Compound  Theory  Remark  Predicted Tauc gap [eV]
a-Sr0.95P0.05O1.075  ML-r²SCAN with HSE06's shift  a learned potential made the glass; this method failed a lab check  3.7
amorphous Ta5S47Se48  ML-r²SCAN with HSE06's shift  a learned potential made the glass; this method failed a lab check  1.7
a-Sr0.87Al0.13O1.065  ML-r²SCAN with HSE06's shift  a learned potential made the glass; this method failed a lab check  3.9
a-Ba32Ge47S21  ML-r²SCAN with HSE06's shift  a learned potential made the glass; this method failed a lab check  1.5
amorphous In53Sn24Ge12N11 oxide  ML-r²SCAN with HSE06's shift  a learned potential made the glass; this method failed a lab check  2.5
a-Nb0.45Hf0.37B0.18O2.135  ML-r²SCAN with HSE06's shift  a learned potential made the glass; this method failed a lab check  4.3
amorphous Zr12S32Se56  ML-r²SCAN with HSE06's shift  a learned potential made the glass; this method failed a lab check  1.6
amorphous Al56Fe34Y10 oxide  ML-r²SCAN with HSE06's shift  a learned potential made the glass; this method failed a lab check  4.3
a-Ge54Sb17Se29  ML-r²SCAN with HSE06's shift  a learned potential made the glass; this method failed a lab check  0.4
a-P29Se19Te52  ML-r²SCAN with HSE06's shift  a learned potential made the glass; this method failed a lab check  0.7
a-Ta0.55W0.2Al0.18Ti0.07O2.385  ML-r²SCAN with HSE06's shift  a learned potential made the glass; this method failed a lab check  4.3
a-Ge9S18Se66Te7  ML-r²SCAN with HSE06's shift  a learned potential made the glass; this method failed a lab check  1.5